Machine-learning estimates, not calculations

As(0001) [R-3m] grown on NaI(100) [Fm-3m] by surrogate r2SCAN+rVV10 (remark: this method failed a lab check: work of separation) -> work of separation per unit area 0.23 J m⁻²
YH2(111) [Fm-3m] grown on TmAu(111) [Pm-3m] by surrogate r2SCAN+rVV10 -> work of separation per unit area 1.66 J m⁻²
Co2FeGa(111) [Fm-3m] grown on Cr(100) [Im-3m] by surrogate r2SCAN+rVV10 -> work of separation per unit area 4.59 J m⁻²
LuIr2(110) [Fd-3m] grown on CoSi(110) [P2_13] by surrogate r2SCAN+rVV10 -> work of separation per unit area 4.42 J m⁻²
HfIr3(100) [Pm-3m] grown on ThNi2(10-10) [P6/mmm] by surrogate r2SCAN+rVV10 -> work of separation per unit area 5.95 J m⁻²
Na(110)/ε-TaN-structured TaN(10−11) by surrogate r2SCAN+rVV10 (remark: this method has passed no lab check, and failed one on pairs that react) -> interface separation energy 1.42 J m⁻²
Fm-3m LaBi(100) on P21212 Pd7Se4(100) by surrogate r2SCAN+rVV10 -> work of separation per unit area 1.79 J m⁻²
ScRh3(111) [Pm-3m] grown on Mo3Si(110) [Pm-3n] by surrogate r2SCAN+rVV10 -> work of separation per unit area 4.58 J m⁻²
P63/mmc Er(10-11) on Pm-3m HoTl(110) by surrogate r2SCAN+rVV10 -> work of separation per unit area 2.26 J m⁻²
Ti5Si3(10-10) [P6_3/mcm] grown on In(110) [I4/mmm] by surrogate r2SCAN+rVV10 -> work of separation per unit area 2.65 J m⁻²
Ta2GaC(0001) [P6_3/mmc] grown on LaCrO3(001) [Pnma] by surrogate r2SCAN+rVV10 (remark: this method failed a lab check: work of separation) -> work of separation per unit area 3.17 J m⁻²
Sr(0001) [P6_3/mmc] grown on Ta2Ni(110) [I4/mcm] by surrogate r2SCAN+rVV10 -> work of separation per unit area 2.25 J m⁻²
P42/mbc PdSe(001) on P2/c GdTaO4(001) by surrogate r2SCAN+rVV10 -> work of separation per unit area 0.54 J m⁻²
Fm-3m TbTe(100) on I-42m Cu2ZnSiTe4(001) by surrogate r2SCAN+rVV10 (remark: this method failed a lab check: work of separation) -> work of separation per unit area 0.91 J m⁻²
Mo(110)/Zr-terminated ZrB2(0001) by surrogate r2SCAN+rVV10 (remark: this method has passed no lab check, and failed one on pairs that react) -> interface separation energy 4.65 J m⁻²
CuAu3(111) [Pm-3m] grown on TaS2(0001) [P6_3/mmc] by surrogate r2SCAN+rVV10 -> work of separation per unit area 1.03 J m⁻²
Cr2AlC(0001) [P6_3/mmc] grown on HfW2(100) [Fd-3m] by surrogate r2SCAN+rVV10 -> work of separation per unit area 5.06 J m⁻²
AlP(110) [F-43m] grown on ZnF2(101) [P4_2/mnm] by surrogate r2SCAN+rVV10 -> work of separation per unit area 1.52 J m⁻²
ZrCoBi(100) [F-43m] grown on Si(100) [Fd-3m] by surrogate r2SCAN+rVV10 -> work of separation per unit area 2.45 J m⁻²
Sr3BiN(100) [Pm-3m] grown on ZrO2(100) [Pca2_1] by surrogate r2SCAN+rVV10 -> work of separation per unit area 1.74 J m⁻²
RuB2(001) [Pmmn] grown on AgAlTe2(110) [I-42d] by surrogate r2SCAN+rVV10 (remark: this method failed a lab check: work of separation) -> work of separation per unit area 1.67 J m⁻²
Nb2Se3(10-1) [P2_1/m] grown on WC(11-20) [P-6m2] by surrogate r2SCAN+rVV10 -> work of separation per unit area 1.75 J m⁻²
TaMoN(001) [P4/nmm] grown on Zr5Te4(110) [I4/m] by surrogate r2SCAN+rVV10 -> work of separation per unit area 1.22 J m⁻²
CuInO2(11-20) [R-3m] grown on BaTiO3(110) [P4mm] by surrogate r2SCAN+rVV10 -> work of separation per unit area 1.46 J m⁻²
Pt(111) [Fm-3m] grown on BiNbO4(010) [Pnna] by surrogate r2SCAN+rVV10 (remark: this method failed a lab check: work of separation) -> work of separation per unit area 0.79 J m⁻²
Ir(001)/NiSi(210) by surrogate r2SCAN+rVV10 (remark: this method has passed no lab check, and failed one on pairs that react) -> interface separation energy 4.63 J m⁻²
P63/mmc Hf(0001) on I-4 ZnGa2Se4(100) by surrogate r2SCAN+rVV10 (remark: this method failed a lab check: work of separation) -> work of separation per unit area 2.13 J m⁻²
R-3m KDyS2(10-14) on P212121 BaGeO3(001) by surrogate r2SCAN+rVV10 -> work of separation per unit area 0.63 J m⁻²
RuB2(100) [Pmmn] grown on NiTe2(0001) [P-3m1] by surrogate r2SCAN+rVV10 -> work of separation per unit area 1.57 J m⁻²
PtSn(10-11) [P6_3/mmc] grown on CaCd2As2(10-11) [P-3m1] by surrogate r2SCAN+rVV10 (remark: this method failed a lab check: work of separation) -> work of separation per unit area 1.47 J m⁻²
LaRh2(110) [Fd-3m] grown on FeSn(10-10) [P6/mmm] by surrogate r2SCAN+rVV10 -> work of separation per unit area 2.77 J m⁻²
Fe3Al(111) [Fm-3m] grown on VTc(111) [Pm-3m] by surrogate r2SCAN+rVV10 -> work of separation per unit area 6.3 J m⁻²